Within ML-r²SCAN+rVV10 with HSE06 band edges, K(110) on La2SiO5(100) (X1 oxyorthosilicate structure) is found to have an n-type SBH of 1.52 eV.
Within ML-r²SCAN+rVV10 with HSE06 band edges, CuZn(110) on LiAlO2(100) (γ-LiAlO2 structure) is found to have an n-type SBH of 2.64 eV.
TiN(001) on SnO2(100) (rutile structure) was studied in ML-r²SCAN+rVV10 with HSE06 band edges, where its n-type SBH equals -0.66 eV.
a Bi (0001) coating on MgGa₂O₄ (001) (spinel type) was studied in ML-r²SCAN+rVV10 with HSE06 band edges, where its n-type SBH equals 1.64 eV.
Within ML-r²SCAN+rVV10 with HSE06 band edges, Pd(001) on SiC(110) (zinc blende structure) is found to have an n-type SBH of 0.94 eV.
Within ML-r²SCAN+rVV10 with HSE06 band edges, a CuZn (110) coating on InTaO₄ (010) (wolframite type) is found to have an n-type SBH of 1.84 eV.
Within ML-r²SCAN+rVV10 with HSE06 band edges, a Sn (100) coating on CaF₂ (110) (fluorite type) is found to have an n-type SBH of 4.35 eV.
a Zn (0001) coating on LiNbO₃ (112̄0) (lithium niobate type) was studied in ML-r²SCAN+rVV10 with HSE06 band edges, where its n-type SBH equals 0.55 eV.
an Ir (001) coating on Li₂O (110) (antifluorite type) was studied in ML-r²SCAN+rVV10 with HSE06 band edges, where its n-type SBH equals 3.75 eV.
Within ML-r²SCAN+rVV10 with HSE06 band edges, TiN(001) on ZrO2(−111) (baddeleyite structure) is found to have an n-type SBH of 0.95 eV.
Within ML-r²SCAN+rVV10 with HSE06 band edges, a Co (0001) coating on NaTaO₃ (010) (orthorhombic perovskite type) is found to have an n-type SBH of 0.40 eV.
Within ML-r²SCAN+rVV10 with HSE06 band edges, a Ni (111) coating on AlN (101̄0) (wurtzite type) is found to have an n-type SBH of 3.22 eV.
a Nb (110) coating on SnO₂ (101) (rutile type) was studied in ML-r²SCAN+rVV10 with HSE06 band edges, where its n-type SBH equals -0.33 eV.
Within ML-r²SCAN+rVV10 with HSE06 band edges, CoAl(110) on SrF2(111) (fluorite structure) is found to have an n-type SBH of 3.18 eV.
a Nb (110) coating on GeO₂ (100) (rutile structure) was studied in ML-r²SCAN+rVV10 with HSE06 band edges, where its n-type SBH equals 0.13 eV.
Within ML-r²SCAN+rVV10 with HSE06 band edges, Pb(111) on ZnF2(110) (rutile structure) is found to have an n-type SBH of 0.63 eV.
a CuZn (110) coating on TiO2-terminated BaTiO₃ (001) (cubic perovskite type) was studied in ML-r²SCAN+rVV10 with HSE06 band edges, where its n-type SBH equals 0.04 eV.
Within ML-r²SCAN+rVV10 with HSE06 band edges, a Sc (0001) coating on MgSiN₂ (010) (β-NaFeO2 type) is found to have an n-type SBH of 2.34 eV.
Within ML-r²SCAN+rVV10 with HSE06 band edges, a TiAl (101) coating on ZrO2-terminated BaZrO₃ (001) (cubic perovskite type) is found to have an n-type SBH of 0.91 eV.
Within ML-r²SCAN+rVV10 with HSE06 band edges, a Pd (111) coating on HfO₂ (100) (polar orthorhombic hafnia structure) is found to have an n-type SBH of 2.50 eV.
an Al (111) coating on LiNbO₃ (112̄0) (lithium niobate type) was studied in ML-r²SCAN+rVV10 with HSE06 band edges, where its n-type SBH equals 0.59 eV.
Within ML-r²SCAN+rVV10 with HSE06 band edges, a Cr (110) coating on GeO₂ (110) (rutile structure) is found to have an n-type SBH of 0.67 eV.
Within ML-r²SCAN+rVV10 with HSE06 band edges, a Ta (110) coating on SrHfO₃ (001) (orthorhombic perovskite type) is found to have an n-type SBH of 1.29 eV.
Within ML-r²SCAN+rVV10 with HSE06 band edges, AgMg(110) on LiYF4(112) (scheelite structure) is found to have an n-type SBH of 3.00 eV.
Within ML-r²SCAN+rVV10 with HSE06 band edges, In(101) on SrO-ended SrTiO3(001) (cubic perovskite structure) is found to have an n-type SBH of 0.54 eV.
Zr(0001) on ZnO(10−10) (wurtzite structure) was studied in ML-r²SCAN+rVV10 with HSE06 band edges, where its n-type SBH equals -0.25 eV.
Within ML-r²SCAN+rVV10 with HSE06 band edges, an Ag (001) coating on CaCO₃ (101̄4) (calcite type) is found to have an n-type SBH of 3.50 eV.
Within ML-r²SCAN+rVV10 with HSE06 band edges, a Li (110) coating on Sr-terminated SrHfO₃ (010) (orthorhombic perovskite type) is found to have an n-type SBH of 1.45 eV.
Within ML-r²SCAN+rVV10 with HSE06 band edges, a Tl (0001) coating on CuAlO₂ (011̄2) (delafossite type) is found to have an n-type SBH of 1.22 eV.
Within ML-r²SCAN+rVV10 with HSE06 band edges, a Mo (110) coating on In₂O₃ (110) (bixbyite structure) is found to have an n-type SBH of -0.58 eV.
Within ML-r²SCAN+rVV10 with HSE06 band edges, a Pt (111) coating on B₂O₃ (011̄1) (trigonal boria type) is found to have an n-type SBH of 4.28 eV.
Within ML-r²SCAN+rVV10 with HSE06 band edges, a Pt₃Sn (111) coating on Sc₂O₃ (110) (bixbyite type) is found to have an n-type SBH of 2.86 eV.